# A fitted model's guesses for known or invented materials (not calculations)

Calculations on Ba3BiO9Ru2 in #164 with ML-HSE06 yield a predicted band gap of 0.66 eV.
Calculations on AgPo2Sc in #156 with ML-HSE06 yield a predicted band gap of 0.97 eV.
Calculations on MoNa3O4 in #4 with ML-HSE06 yield a predicted band gap of 1.97 eV.
Calculations on Ba6Mg8S15 in #87 with ML-HSE06 yield a predicted band gap of 2.65 eV.